ML estimates:

At the ML-HSE06 + SOC level, the junction between Ga0.3125In0.6875As and In0.25Al0.75As0.3125Sb0.6875, pseudomorphic on GaSb(001) (remark: this method failed a lab check) shows a valence band offset ΔEv (positive if lower in In0.25Al0.75As0.3125Sb0.6875) of 0.0 eV.